Q: What does ML-r²SCAN with HSE06's shift give for a-GeTeS (atomic ratio Ge:Te:S = 40:29:31) (remark: a learned potential made the glass; this method failed a lab check)?
A: The predicted Tauc gap is 0.78 eV.

Task: estimate the ML-r²SCAN with HSE06's shift result for a-SnAsTeSe (atomic ratio Sn:As:Te:Se = 11:29:35:25) (remark: a learned potential made the glass; this method failed a lab check).
Answer: predicted Tauc gap 0.74 eV

Q: What does ML-r²SCAN with HSE06's shift give for a-TaAsSb (atomic ratio Ta:As:Sb = 32:17:51) (remark: a learned potential made the glass; this method failed a lab check)?
A: The predicted Tauc gap is 1.42 eV.

Task: estimate the ML-r²SCAN with HSE06's shift result for a-BiGeS (atomic ratio Bi:Ge:S = 15:21:64) (remark: a learned potential made the glass; this method failed a lab check).
Answer: predicted Tauc gap 2.14 eV

Q: What does ML-r²SCAN with HSE06's shift give for a-ZrPSe (atomic ratio Zr:P:Se = 33:39:28) (remark: a learned potential made the glass; this method failed a lab check)?
A: The predicted Tauc gap is 1.99 eV.

Q: What does ML-r²SCAN with HSE06's shift give for a-Sr–Si–Ti–O (19.5 at.% Sr, 12.7 at.% Si, 7.6 at.% Ti and 60.2 at.% O) (remark: a learned potential made the glass; this method failed a lab check)?
A: The predicted Tauc gap is 4.79 eV.

Q: What does ML-r²SCAN with HSE06's shift give for a-GeTeSe (atomic ratio Ge:Te:Se = 18:41:41) (remark: a learned potential made the glass; this method failed a lab check)?
A: The predicted Tauc gap is 0.97 eV.

Task: estimate the ML-r²SCAN with HSE06's shift result for amorphous Hf45Si41Zr14 oxide (remark: a learned potential made the glass; this method failed a lab check).
Answer: predicted Tauc gap 5.67 eV

Q: What does ML-r²SCAN with HSE06's shift give for amorphous B56Ge21Si16Al7 oxide (remark: a learned potential made the glass; this method failed a lab check)?
A: The predicted Tauc gap is 6.21 eV.

Task: estimate the ML-r²SCAN with HSE06's shift result for a-B–Si–O–N (25.8 at.% B, 13.3 at.% Si, 51.7 at.% O and 9.1 at.% N) (remark: a learned potential made the glass; this method failed a lab check).
Answer: predicted Tauc gap 5.80 eV

Q: What does ML-r²SCAN with HSE06's shift give for a-Hf–Y–Zr–Si–O–N (12.4 at.% Hf, 9.1 at.% Y, 8.4 at.% Zr, 6.6 at.% Si, 53.3 at.% O and 10.2 at.% N) (remark: a learned potential made the glass; this method failed a lab check)?
A: The predicted Tauc gap is 4.14 eV.

Q: What does ML-r²SCAN with HSE06's shift give for a-Zr–Sc–Ta–O (22.8 at.% Zr, 9.3 at.% Sc, 2.4 at.% Ta and 65.5 at.% O) (remark: a learned potential made the glass; this method failed a lab check)?
A: The predicted Tauc gap is 5.05 eV.